Machine-learning estimates, not calculations

surrogate r2SCAN+rVV10 gives P-3m1 Sc2C(01-11) on R-3m Bi(0001) a work of separation of 0.9 J/m^2. surrogate r2SCAN+rVV10 predicts that Cmcm CaAg(111) on Fm-3m K2SnCl6(110) (remark: this method failed a lab check: work of separation) has a work of separation of 1.5 J/m^2. surrogate r2SCAN+rVV10 gives LaTe(100) [Fm-3m] on K2Se(111) [Fm-3m] (remark: this method failed a lab check: work of separation) a work of separation of 0.3 J/m^2. surrogate r2SCAN+rVV10 gives NiSi2(111) [Fm-3m] on NaHoS2(0001) [R-3m] (remark: this method failed a lab check: work of separation) a work of separation of 0.4 J/m^2.